Estimates from a network trained on simulations:

[ML-r2SCAN+rVV10 with HSE06 band edges] ZrSiS–1L-MoSSe (S side down) interface (remark: this method failed a lab check): electron Schottky barrier = 0.55 eV
[ML-r2SCAN+rVV10 with HSE06 band edges] PtTe2–1L-h-BN interface (remark: this method failed a lab check): electron Schottky barrier = 3.18 eV
[ML-r2SCAN+rVV10 with HSE06 band edges] Ag(110)–1L-PtSe2 interface (remark: this method failed a lab check): electron Schottky barrier = 0.70 eV
[ML-r2SCAN+rVV10 with HSE06 band edges] monolayer MoTe2 on HfSiS (remark: this method failed a lab check): electron Schottky barrier = 1.00 eV
[ML-r2SCAN+rVV10 with HSE06 band edges] NiSi2(110)–1L-h-BN interface (remark: this method failed a lab check): electron Schottky barrier = 3.38 eV
[ML-r2SCAN+rVV10 with HSE06 band edges] Rh(111)–1L-MoTe2 interface (remark: this method failed a lab check): electron Schottky barrier = 0.81 eV
[ML-r2SCAN+rVV10 with HSE06 band edges] monolayer BiOI on CoSi2(110) (remark: this method failed a lab check): electron Schottky barrier = -0.26 eV
[ML-r2SCAN+rVV10 with HSE06 band edges] Co(10-10)–1L-WSSe (Se side down) interface (remark: this method failed a lab check): electron Schottky barrier = 0.85 eV
[ML-r2SCAN+rVV10 with HSE06 band edges] PtTe2–1L-GaTe interface (remark: this method failed a lab check): electron Schottky barrier = 0.79 eV
[ML-r2SCAN+rVV10 with HSE06 band edges] monolayer WSi2N4 on RhTe2 (remark: this method failed a lab check): electron Schottky barrier = 2.03 eV
[ML-r2SCAN+rVV10 with HSE06 band edges] Au(100)–1L-PtSe2 interface (remark: this method failed a lab check): electron Schottky barrier = 0.86 eV
[ML-r2SCAN+rVV10 with HSE06 band edges] CuZn(110)–1L-Bi2Te3 interface (remark: this method failed a lab check): electron Schottky barrier = -0.78 eV
[ML-r2SCAN+rVV10 with HSE06 band edges] Zn(10-10)–1L-ZrNCl interface (remark: this method failed a lab check): electron Schottky barrier = 0.21 eV
[ML-r2SCAN+rVV10 with HSE06 band edges] monolayer arsenene on W(111) (remark: this method failed a lab check): electron Schottky barrier = 1.19 eV
[ML-r2SCAN+rVV10 with HSE06 band edges] Pb(111)–1L-MoTe2 interface (remark: this method failed a lab check): electron Schottky barrier = 0.44 eV
[ML-r2SCAN+rVV10 with HSE06 band edges] monolayer MoSi2N4 on Ca2N (remark: this method failed a lab check): electron Schottky barrier = -0.19 eV